{"compound": "Ni₆HoSc(BO₃)₆", "space_group": "#148", "method": "ML-DFT-r2SCAN", "low-frequency dielectric constant": 10.2}